ML-r2SCAN meta-GGA gives rhombohedral MgHfP2 (space group R-3m) a plasma energy ħω_p of 2.4 eV.

ML-r2SCAN meta-GGA predicts that Hf4GeC2As (space group P-6m2) has a plasma energy ħω_p of 4.1 eV.

ML-r2SCAN meta-GGA predicts that Hf9Ta11Ga6Cu5Sn4 (space group Cm) has a plasma energy ħω_p of 2.2 eV.

ML-r2SCAN meta-GGA gives Ba$_{3}$Al$_{2}$Sn$_{4}$ (space group C2/m) a plasma energy ħω_p of 1.4 eV.

ML-r2SCAN meta-GGA gives P$_{2}$AsTe (space group P-6m2) a plasma energy ħω_p of 6.6 eV.

ML-r2SCAN meta-GGA gives U$_{3}$Ta$_{2}$Ti$_{3}$Al$_{3}$Cr$_{3}$Ni$_{43}$ (space group P4mm) a plasma energy ħω_p of 1.7 eV.

ML-r2SCAN meta-GGA predicts that YPt$_{7}$Sn$_{2}$ (space group I4/mmm) has a plasma energy ħω_p of 4.1 eV.

ML-r2SCAN meta-GGA gives BaCa$_{2}$MgNi (space group P4/mmm) a plasma energy ħω_p of 2.9 eV.

ML-r2SCAN meta-GGA gives NiCuSi$_{4}$ (space group P4/mmm) a plasma energy ħω_p of 5.8 eV.

ML-r2SCAN meta-GGA predicts that Dy$_{8}$As$_{3}$Ag$_{4}$S (space group R-3m) has a plasma energy ħω_p of 2.5 eV.

ML-r2SCAN meta-GGA gives Sr$_{2}$Mg$_{17}$Al$_{11}$In$_{7}$Ag$_{2}$ (space group P31m) a plasma energy ħω_p of 3.7 eV.

ML-r2SCAN meta-GGA predicts that V$_{2}$TiRh$_{5}$B$_{2}$ (space group P4/mbm) has a plasma energy ħω_p of 2.9 eV.